Estimates for ideal, clean interfaces

According to ML-predicted r²SCAN+rVV10, the Zr₅Si₃(101̄0)/RuO₂(100) interface has an interface separation energy of 5.97 J/m2.

According to ML-predicted r²SCAN+rVV10, the Zr₅Ge₃(101̄0)/YNiSb(110) interface (remark: this method failed a lab check: work of separation) has an interface separation energy of 2.78 J/m2.

According to ML-predicted r²SCAN+rVV10, the TiTe₂(0001)/Sc₂Si₂O₇(110) interface (remark: this method failed a lab check: work of separation) has an interface separation energy of 0.3 J/m2.

According to ML-predicted r²SCAN+rVV10, the Ni₃S₂(101̄1)/Au(110) interface has an interface separation energy of 1.55 J/m2.